Estimates, from a fitted model

Columns: ML-estimated total thermal conductivity [W/m·K]; ML-estimated shear modulus [gigapascals]; ML-estimated Debye temperature [K]
Ca2NiP2O8, 3.09, 43, 514
Ge3P4Pd, 8.3, 48, 399
LaSbO4, 3.84, 49, 384
RbNaPrTaO5 (space group P4/nmm, no. 129), 1.37, 39, 333
PrSbS2O, 1.71, 29, 250
KZnBi, 2.11, 15, 171
PrTaO4, 2.54, 71, 404
BaMn4P12, 5.2, 78, 536
CaPbO3, 2.77, 58, 380
Ge5Se3S2, 1.39, 21, 236
TlFe2Se2, 1.85, 17, 167
Cd8Sn3Si, 16.6, 20, 187
KSrF3, 3.16, 23, 336
Eu4CdH2O8, 3.08, 47, 337
Yb3Zn9Cd3Ga5O24, 7.0, 49, 397
Zr0.67Ti0.33CoSb (space group F-43m, no. 216), 12.2, 80, 395
Dy6Br7, 1.33, 18, 188
BeGeSbAs, 14.5, 44, 346
Ti0.75Ge0.25Se2, 1.37, 23, 233
Ag5KTe3 (space group P42/mnm), 0.206, 12, 141
Er3Ga3In2Lu6N5, 17.5, 78, 327
CsLi2I3, 0.58, 7.9, 144
Ba12LaBiPt3O21, 1.05, 37, 284
KScW2O8 (space group C2/c, no. 15), 2.91, 36, 330
Ge2Hg6O7 (space group C2/m), 1.46, 20, 186
Ba2SrSb2H2S9, 0.75, 13, 203
BiS (space group P-6m2), 0.99, 18, 164
KSm(MoO4)2, 2.66, 26, 308
P0.9Li0.1, 5.1, 22, 358
ZrBr4, 0.93, 6.2, 127
Cd3Sn2Te6, 0.79, 13, 150
SrTeH2S, 2.16, 9, 173